amorphous As30Ta70 / ML-r²SCAN+rVV10 (remark: a learned potential made the glass) / mass density 13.81 g/cm³
RhSi(100)/KYS2(10-14) interface / ML-r²SCAN+rVV10 with HSE06 band edges (remark: this method failed a lab check) / Schottky barrier to the conduction band 1.17 eV
bcc germanium, dilute-limit Ga incorporation / ML-r2SCAN / solution energy relative to the elemental solute 0.26 eV
Rb8Ba2U7Al2O30 (Pna21) / ML-r2SCAN / hole effective mass m_h* 5.0 m0
glassy Hf15Se44Ta41 / ML-r²SCAN+rVV10 (remark: a learned potential made the glass) / formation energy -0.70 eV per atom
BaLaYCu3Sb4 (P-1) / ML-HSE06 / predicted band-gap energy 0.00 eV
rubidium arsenide (Fm-3m), samarium incorporated on the rubidium sublattice / ML-HSE06 (remark: further charges may be stable; 4f levels left out) / (0/+) level relative to the valence band maximum 1.08 eV
CuZn(110)/ZrSe2 monolayer / ML-r²SCAN+rVV10 with HSE06 band edges (remark: this method failed a lab check) / Schottky barrier to the conduction band 0.24 eV
copper germanium sulfide (Cc), neutral sulfur-site vacancy, S-rich / ML-r²SCAN+rVV10 / formation energy 1.66 eV
Pm(0001)/BiF3(100) interface / ML-r²SCAN+rVV10 with HSE06 band edges (remark: this method failed a lab check; 4f levels left out) / Schottky barrier to the conduction band 1.43 eV
SiGe(110) contacted by YIr2 / ML-r2SCAN / interface energy E_int 0.09 J m-2
Mg3Tl on amorphous HfO2 / ML-r2SCAN (remark: a learned potential made the glass) / work of adhesion W_ad for rigid separation 1.80 J m-2
Ga2AsP(110) contacted by ZrIr2 / ML-r²SCAN with HSE06 band edges (remark: this method failed a lab check) / Schottky barrier to the conduction band 0.85 eV
TaNb2Al2 (P4/mbm), Nb and Al on each other's sites, charge: 0 / ML-r2SCAN / total energy change on exchanging the positions of two nearby atoms 2.50 eV
Ca2CuFeO3Se (P4/nmm), at 300 K / ML-r2SCAN / phonon thermal conductivity of the isotopically pure crystal 2.23 W/(m·K)
K2AsO2(PO4) (Pnma) / ML-r2SCAN / static dielectric constant ε_0 5.59